Output of a DFT surrogate for real and hypothetical materials.

Crystal, Space group, Case, Method, Remark, Result
SrTi2O5, P1, -, ML-r2SCAN meta-GGA, -, mean linear CTE at room temperature 9.2 ppm/°C
Co2Si (001) [Pnma] on top of BaTiO3 (110) [P4mm], -, -, ML-r2SCAN+rVV10 with HSE06 band edges, this method failed a lab check, Schottky barrier height for electrons 0.03 eV
ZnGa2SiN4, I-42m, "(001) surface, from the bulk band edges", ML-r2SCAN meta-GGA, -, IP 5.33 eV
Pd (001) on SnO (001) (litharge type), -, -, ML-r2SCAN+rVV10 with HSE06 band edges, -, Schottky barrier height for electrons 0.01 eV